Approximate values: calculated results with some random noise added.

If you need the ΔEm ([1 1 0] direction) for Zr migration by the vacancy mechanism in GeO2 (P42/mnm, rutile, on Ge's site, paired with a vacancy of Ge, charge -4), approximate r²SCAN gives about 3.55 eV.
Property: ΔEm for 3D migration; system: N migration by the interstitial mechanism in GeO2 (P3121, α-quartz, charge -1); approximate r²SCAN value: about 2.3 eV.
Note that the approximate HSE E_mig within the (0 0 1) plane for the Sn–vacancy pair moving on the Si sublattice in 4H-silicon carbide (neutral, unpaired electrons: 2) is 6.56 eV.
In this work, the ΔEm ([0 0 1] direction) for Crᵢ migration in zircon-type ZrSiO₄ (+3 charge state, unpaired electrons: 3) at the approximate HSE level is 1.28 eV.
Applied to Bᵢ migration in zinc-blende indium(III) phosphide (+1 charge state), approximate r²SCAN gives the ΔEm for 3D migration as 0.56 eV.
If approximate r²SCAN is used for Mnᵢ migration in ordered crystalline IGZO (+3 charge state, unpaired electrons: 4) (remark: In r2SCAN a form with the displaced host atom further from the guest, or the host further rearranged, lies up to 0.1 eV below the lowest compact form), the resulting ΔEm ([0 1 0] direction) is 1.17 eV.
For Inᵢ migration in zircon-type hafnium orthosilicate (+1 charge state), we find the approximate r²SCAN ΔEm ([0 0 1] direction) to be about 0.17 eV.
If you need the ΔEm ([1 0 1] direction) for Moᵢ migration in monoclinic zirconium dioxide (+2 charge state, unpaired electrons: 2) (remark: In HSE06 the form with 0 unpaired electrons is 0.13 eV lower, and its own barrier is 3.35 eV), approximate r²SCAN gives 2.45 eV.
At the approximate r²SCAN level, the E_mig within the (0 0 1) plane for Pdᵢ migration in wurtzite aluminum nitride (neutral) is 0.9 eV.
With the approximate HSE functional, the ΔEm for 3D migration for Mgᵢ migration in zinc-blende gallium antimonide (+2 charge state) works out to about 0.0 eV.
For Moᵢ migration in zinc-blende gallium(III) arsenide (+2 charge state, unpaired electrons: 2) (remark: If the spin changes on the way, to 4 unpaired electrons, the barrier in r2SCAN could be as low as 1.17 eV; If the spin changes on the way, to 4 unpaired electrons, the barrier in HSE06 could be as low as 1.20 eV), the ΔEm for 3D migration at the approximate r²SCAN level of theory is about 1.51 eV.
Question: For the Y–vacancy pair moving on the In sublattice in bixbyite indium(III) oxide (-3 charge state), what is the ΔEm for 3D migration in approximate r²SCAN? Answer: about 1.98 eV.
Turning to Coᵢ migration in ordered zinc-blende In₀.₅Ga₀.₅As (+1 charge state, unpaired electrons: 2) (remark: The search reached its limit of time before it had tried every likely hop, so a lower path is likelier than usual), the approximate r²SCAN E_mig within the (0 0 1) plane amounts to about 0.23 eV.
For Kᵢ migration in rutile stannic oxide (+1 charge state), the ΔEm ([0 0 1] direction) expected from approximate HSE is 0.00 eV.
